Surrogate-model predictions

{"compound": "SiC", "space_group": "P63mc", "system": "Ni migration by the interstitial mechanism, 4H, charge +1", "method": "ML-estimated DFT (r2SCAN)", "migration barrier [eV]": 1.69}
{"compound": "CaF2", "space_group": "Fm-3m", "system": "S migration by the vacancy mechanism, fluorite-type, on F's site, paired with a vacancy of F, charge -2", "method": "ML-estimated DFT (r2SCAN)", "migration barrier [eV]": 3.35}